BaSrSi2B4O12 [P212121]; ML-r²SCAN; energy of formation -2.96 eV per atom